Rough figures, taken from calculations and perturbed at random.

Evaluating the conduction-band edge of In0.5Ga0.5P above that of GaAs for the In0.5Ga0.5P/GaAs(001) interface with approximate r²SCAN gives about 0.3 eV.
We report the approximate r2SCAN+rVV10 W_sep for La2Si2O7 (011) with a Pt3Si (10-1) overlayer (remark: this method failed a lab check: work of separation) as 1.53 J/m2.
For reference, the approximate r2SCAN+rVV10 with HSE06 band edges conduction-band edge of Nb2O5 above that of CaTe for Nb2O5 (111) grown on CaTe (100) is about -1.92 eV.
Note that the approximate HSE06 with spin–orbit coupling conduction-band edge of In0.4375Ga0.5625As0.8125Sb0.1875 above that of Zn0.4375Cd0.5625S0.75Te0.25 for the interface of Zn0.4375Cd0.5625S0.75Te0.25 with In0.4375Ga0.5625As0.8125Sb0.1875 (substrate: InP(110)) (remark: this method failed a lab check: barrier for electrons) is -0.16 eV.
The table lists the approximate r2SCAN+rVV10 with HSE06 band edges valence-band edge of HfNCl above that of BiOI for BiOI on HfNCl (remark: this method failed a lab check: barrier for holes) as about -1.11 eV.
According to approximate HSE, the (+2/+1) CTL below the CBM for the Ti-O pair (Ti_{Al}–O_{N}) in AlN equals about 2.9 eV.
Based on approximate HSE, the (+1/0) CTL below the CBM for As on Si's site next to B on Si's site in α-quartz SiO2 (P3221) is estimated at about 6.58 eV.
Using approximate r2SCAN with hybrid band edges, we find that the valence band offset (barrier for holes from GaN into Er0.6Nb0.4O1.9) for a-Er0.6Nb0.4O1.9/GaN (remark: a learned potential made the glass; 4f levels left out) is about 1.47 eV.
